Estimates for ideal, clean interfaces

| formula | method | remark | work of separation W_sep [J/m²] |
|---|---|---|---|
| Ta (111) [Im-3m]/Tm (0001) [P6_3/mmc] interface | ML-estimated r2SCAN+rVV10 | - | 3.43 |
| PtTe2 (0001) [P-3m1]/BaNb7O9 (001) [P4/mmm] interface | ML-estimated r2SCAN+rVV10 | - | 0.77 |
| LaPd3 (110) [Pm-3m]/Ca3WO6 (10-1) [P2_1/c] interface | ML-estimated r2SCAN+rVV10 | this method failed a lab check: work of separation | 1.93 |
| ZrB2 (11-20) [P6/mmm]/BaI2 (001) [Pnma] interface | ML-estimated r2SCAN+rVV10 | this method failed a lab check: work of separation | 0.77 |